ZnxCd1−xSe (x = 0.1875)/GaAs1−xPx (x = 0.375) heterojunction, (001) orientation, at the in-plane lattice constant of AlAs / ML-HSE06 + SOC (remark: this method failed a lab check) / CBO (second layer relative to the first layer) 0.71 eV